Properties predicted by machine learning for possibly hypothetical materials (not simulated directly)

1. Mg2Ge3O8 (space group C2/m): ML-GW (G0W0 from r2SCAN) predicted SOC-corrected minimum direct gap 6.62 eV
2. K2SrBr4 (space group P21, No. 4): ML-HSE predicted SOC-corrected minimum direct gap 5.52 eV
3. SrPbW2Se2O12 (space group I-42m, No. 121): ML-r²SCAN predicted SOC-corrected minimum direct gap 3.77 eV
4. Cs4Br3Cl (space group Cmmm, No. 65): ML-r2SCAN+rVV10 predicted SOC-corrected minimum direct gap 4.78 eV
5. Sr2ClBrF2 (space group P4mm, No. 99): ML-r2SCAN+rVV10 predicted SOC-corrected minimum direct gap 5.89 eV
6. TlSbH2F8 (space group P-1): ML-r2SCAN+rVV10 predicted SOC-corrected minimum direct gap 4.78 eV
7. ZnAuPS4 (space group I-4, No. 82): ML-HSE predicted SOC-corrected minimum direct gap 3.06 eV
8. Rb2CaMgSb2 (space group P-4m2, No. 115): ML-HSE predicted SOC-corrected minimum direct gap 1.74 eV
9. SrIn2PbCl6 (space group R3): ML-HSE predicted SOC-corrected minimum direct gap 3.55 eV
10. Bi2SiSe5 (space group C2/m, No. 12): ML-HSE predicted SOC-corrected minimum direct gap 1.22 eV
11. RbTe2O6 (space group R-3m, No. 166): ML-HSE predicted SOC-corrected minimum direct gap 1.37 eV
12. Ba2La2O2S3 (space group P4/m, No. 83): ML-HSE predicted SOC-corrected minimum direct gap 3.33 eV
13. La4Sc2In2SnSe12 (space group Pmm2): ML-HSE predicted SOC-corrected minimum direct gap 0.87 eV
14. Ba2SeS (space group P63/mmc, No. 194): ML-r2SCAN+rVV10 predicted SOC-corrected minimum direct gap 2.45 eV
15. Y6Pb3Se4S8 (space group P-1, No. 2): ML-GW (G0W0 from r2SCAN) predicted SOC-corrected minimum direct gap 2.63 eV
16. FrLi3Cl4 (space group Cmcm, No. 63): ML-r2SCAN+rVV10 predicted SOC-corrected minimum direct gap 5.77 eV